Q: What does ML-r²SCAN+rVV10 give for amorphous Ta52La34Ni14 oxide (remark: a learned potential made the glass)?
A: The formation energy is -3.24 eV/atom.

Task: estimate the ML-r²SCAN+rVV10 result for 93TeO$_{2}$–7Nb$_{2}$O$_{5}$ glass (mol%) (remark: a learned potential made the glass).
Answer: formation energy -1.34 eV/atom

Task: estimate the ML-r²SCAN+rVV10 result for Al$_{0.72}$Zr$_{0.28}$O$_{1.093}$N$_{0.364}$ glass (remark: a learned potential made the glass).
Answer: formation energy -2.82 eV/atom

Q: What does ML-r²SCAN+rVV10 give for 35.8Ta$_{2}$O$_{5}$–26.8Bi$_{2}$O$_{3}$–26TiO$_{2}$–11.4ZnO glass (mol%) (remark: a learned potential made the glass)?
A: The formation energy is -2.56 eV/atom.

Task: estimate the ML-r²SCAN+rVV10 result for 75.4Ga$_{2}$O$_{3}$–15.8GeO$_{2}$–8.8ZrO$_{2}$ glass (mol%) (remark: a learned potential made the glass).
Answer: formation energy -2.06 eV/atom

Task: estimate the ML-DFT (r2SCAN) result for Co$_{45}$B$_{20}$Fe$_{31}$Sc$_{4}$ glass (remark: a learned potential made the glass).
Answer: formation energy -0.02 eV/atom

Q: What does ML-r²SCAN+rVV10 give for Sb$_{49}$Ga$_{17}$Si$_{7}$Te$_{27}$ glass (remark: a learned potential made the glass)?
A: The formation energy is -0.01 eV/atom.

Task: estimate the ML-DFT (r2SCAN) result for Fe$_{62}$Co$_{18}$W$_{12}$Ta$_{8}$ glass (remark: a learned potential made the glass).
Answer: formation energy 0.19 eV/atom